# Machine-learning estimates for possibly hypothetical materials (not simulated directly)

formula  space group  functional  Pugh ratio (K/G)
Zn₂Cu₄Si₂Ir₃Au  F4̄3m, no. 216  ML-r²SCAN+rVV10  4.32
Zr₂Mn₃Si₄  P2₁/c, no. 14  ML-r2SCAN  1.33
V₁₅Ag  P6̄, no. 174  ML-r2SCAN  3.27
CaPd₆As₄  P6̄m2, no. 187  ML-r2SCAN  4.57